Machine-learning estimates, not calculations

formula	functional	remark	work per unit area to separate the interface into two free surfaces [J m⁻²]
hexagonal Ti(0001)/rhombohedral Ni₃C(01-12) junction	estimated r2SCAN+rVV10	-	5.25
cubic NiAl(110)/AlB2-type YSi₂(11-20) junction	estimated r2SCAN+rVV10	-	2.11
I41md TaP(101) on Fm-3m BaF2(110)	estimated r2SCAN+rVV10	this method failed a lab check: work of separation	0.62
tetragonal InGaAs₂(100) [zincblende (110)]/α-Ge₃N₄(10-10) junction	estimated r2SCAN+rVV10	-	1.62